Rough figures, taken from calculations and perturbed at random

A complex of aluminum at an yttrium site and nitrogen on the oxygen site in bixbyite Y2O3 was studied in approximate HSE06, where its binding energy (positive if they attract) (Al_Y(0) + N_O(0) → Al_Y–N_O(0)) equals -0.02 eV.
A single Hf vacancy adjacent to substitutional Si on the Hf site in monoclinic HfO2 (P21/c) was studied in approximate HSE06 (remark: Si_Hf–v_Hf(-4) may not be converged; Si_Hf–v_Hf can rearrange into a lower defect; v_Hf(-4) may not be converged), where its binding energy of the complex formed via Si_Hf(0) + v_Hf(-4) → Si_Hf–v_Hf(-4) equals 1.92 eV.